KSr2GaNb2O9 in R3m
functional: ML-GGA-PBEsol
modulus of elasticity: 224 GPa

bismuth copper oxide (Bi3CuO5) in P21/m
functional: ML-r2SCAN+U
modulus of elasticity: 54 GPa

Mg4Zn4Cd2Se5S5 in P3m1
functional: ML-r²SCAN
modulus of elasticity: 61 GPa

Ca2V2Zn3 in C2/m
functional: ML-r²SCAN
modulus of elasticity: 74 GPa

Sr3Hf3O8 in Pc
functional: ML-r2SCAN+U
modulus of elasticity: 207 GPa

MoCd3Zn4Sn8Sb16 in P3m1
functional: ML-r2SCAN+rVV10
modulus of elasticity: 52 GPa

praseodymium zinc antimonide (Pr2Zn6Sb3) in Cmce
functional: ML-r²SCAN
modulus of elasticity: 87 GPa

lanthanum magnesium molybdenum oxide (La4MgMo2O12) in R3
functional: ML-r2SCAN+U
modulus of elasticity: 143 GPa

nickel copper silver silicide (Ni2Cu2Ag3Si) in Pn-3m
functional: ML-r²SCAN
modulus of elasticity: 112 GPa

SbBa in Fm-3m
functional: ML-r2SCAN+rVV10
modulus of elasticity: 34.3 GPa

CdGd4Hf(AsO4)6 in Cm
functional: ML-r²SCAN
modulus of elasticity: 105 GPa

cesium sulfide (Cs2S) in P63/mmc
functional: ML-r2SCAN+rVV10
modulus of elasticity: 21.7 GPa

NiAs2H4NF9 in P-4m2
functional: ML-r2SCAN+rVV10
modulus of elasticity: 35.4 GPa

Lu2Zr4ZnIn4Ge5 in Cmce
functional: ML-r²SCAN
modulus of elasticity: 138 GPa

vanadium molybdenum nitride (V12MoN3) in P-1
functional: ML-r²SCAN
modulus of elasticity: 259 GPa

intermetallic UNi5 in Cmmm
functional: ML-r²SCAN
modulus of elasticity: 188 GPa

Hf2TiPC10 in C2
functional: ML-r²SCAN
modulus of elasticity: 188 GPa

gold indium antimonide (Au4InSb3) in Cmmm
functional: ML-r2SCAN+rVV10
modulus of elasticity: 54 GPa

NaNd2BS2O12 in C2/c
functional: ML-r²SCAN
modulus of elasticity: 103 GPa

intermetallic Sr6Pd2Co in C2/m
functional: ML-r2SCAN+rVV10
modulus of elasticity: 27.1 GPa

Rb2GeI2Cl4 in I4/mmm
functional: ML-r²SCAN
modulus of elasticity: 16.5 GPa

Pd2Ni6Mg3Si2 in I-43m
functional: ML-r²SCAN
modulus of elasticity: 157 GPa

intermetallic Mg2RhPt in Fm-3m
functional: ML-r²SCAN
modulus of elasticity: 178 GPa

intermetallic PaAl5Fe2Co6 in P-3m1
functional: ML-r²SCAN
modulus of elasticity: 209 GPa

La2Sn8Se9S4 in I41/a
functional: ML-r2SCAN+rVV10
modulus of elasticity: 45.7 GPa

yttrium gallium selenide (Y10Ga3Se3) in Pbcn
functional: ML-r²SCAN
modulus of elasticity: 98 GPa

intermetallic VLa4 in P3112
functional: ML-r²SCAN
modulus of elasticity: 35.0 GPa

ZnPt2Si2 in P4/nmm
functional: ML-r²SCAN
modulus of elasticity: 106 GPa

Mg2Ti3Al6Fe4H3 in P4/mmm
functional: ML-GGA-PBEsol
modulus of elasticity: 183 GPa

Ca3Sc12Ge2AsSe13 in P63/m
functional: ML-r²SCAN
modulus of elasticity: 106 GPa

intermetallic Y4Al3Sn in Pmm2
functional: ML-r²SCAN
modulus of elasticity: 104 GPa

scandium titanium calcium nitride (ScTi2CaN) in P4/mmm
functional: ML-r²SCAN
modulus of elasticity: 149 GPa